P42/mnm SnO2(100) on R-3m B6O(01-12) | ML-r2SCAN+rVV10 with HSE06 band edges | VBO (SnO₂ − B₆O): -2.3 eV
P63/mmc MoSe2(0001) on Pnma YCuS2(100) | ML-r2SCAN+rVV10 with HSE06 band edges | VBO (MoSe₂ − YCuS₂): 0.7 eV